Surrogate-model predictions

According to ML-predicted HSE06, an interstitial Cr atom paired with the Cu interstitial at nearest-neighbour distance in litharge-type SnO has a binding energy at E_F = the valence band's top of -0.32 eV. According to ML-r2SCAN, Sn on interstitial sites in the +2 charge state in YF3 in Pnma (orthorhombic) has a migration enthalpy of 1.38 eV. At the ML-estimated HSE06 level, the Ag_Ga-As_Ga pair in zinc-blende GaAs shows a binding energy (positive if they attract) (Ag_Ga(-1) + As_Ga(+1) → Ag_Ga–As_Ga(0)) of 1.09 eV. According to estimated HSE06, Al on Ti's site next to Fe on Ti's site in anatase TiO2 has a binding energy (positive if they attract) (Fermi level at the host's own trapped hole's level) of 0.35 eV. At the surrogate HSE06 level, a missing Al atom beside a Sr_Al substitution in wurtzite AlN shows a binding energy of the pair in charge state +2 of 2.24 eV. According to ML-HSE06, substitutional K on the In sublattice paired with a vacancy on the In site in zinc-blende InP (remark: shallow levels aren't counted) has an energy of the -1/-2 transition above the valence band top of 0.94 eV. At the ML-predicted HSE06 level, a single Sc atom replacing Zn paired with Hf occupying one In site at nearest-neighbour distance in InGaZnO4 in P2/m (an ordered alloy) shows an association energy for Hf_In(+1) + Sc_Zn(+1) → Hf_In–Sc_Zn(+2) of -0.12 eV. At the ML-HSE06 level, interstitial Cu next to interstitial F in SiGe, ordered as zinc blende (the real alloy is random) shows an association energy for Cu_i(+1) + F_i(-1) → Cu_i–F_i(0) of 0.6 eV. At the surrogate HSE06 level, the first-neighbour pair formed by C on the Ga sublattice and the Li_i defect in β-Ga2O3 (remark: shallow levels aren't counted) shows a +3/+2 level below the conduction band minimum of 4.1 eV. At the ML-r2SCAN level, the -1 state of P on interstitial sites in wurtzite ZnO shows a diffusion barrier of 1.18 eV. At the surrogate HSE06 level, the nearest-neighbour configuration of the Ba-on-Mo substitution and Cl on the S sublattice in 2H-MoS2 in P63/mmc (remark: shallow levels aren't counted) shows a 0/-1 charge-state transition energy above the VBM of 0.4 eV. At the ML-HSE06 level, N at a site normally held by Si and a single Fe interstitial on neighbouring sites in silicon shows a binding energy when E_F lies at the conduction band's bottom of 1.14 eV. According to ML-predicted r2SCAN, diffusing Fe interstitials carrying total charge +2 in β-Si3N4 has a migration enthalpy of 0.35 eV. According to surrogate HSE06, a cadmium atom occupying a hafnium site next to tantalum in place of one hafnium atom in baddeleyite-type HfO2 has a charge-neutral pair binding energy of 3.88 eV. According to ML-estimated HSE06, Zr at a site normally held by Ga as a nearest neighbour of S at a site normally held by P in zinc-blende GaP has a binding energy of the neutral pair of 0.98 eV. According to estimated HSE06, Y at a site normally held by Zr paired with a vacant Hf site at nearest-neighbour distance in HfZrO4 in Pc (an ordered alloy) has a neutral complex dissociation energy of 0.95 eV.